Output of a DFT surrogate for possibly hypothetical materials:

- bilayer of As₂Te₂S: ML-r2SCAN+rVV10 (remark: this method failed a lab check) work of adhesion 0.326 J m-2